Estimated by a model fitted to DFT

* 4H-SiC, magnesium at a carbon site paired with phosphorus in place of one silicon atom: ML-predicted HSE06 equilibrium binding energy at the valence band's top -0.03 eV
* monoclinic HfO2 (P21/c), In on Hf's site next to interstitial Na: surrogate HSE06 pair binding energy for a Fermi level at the conduction band's bottom 0.39 eV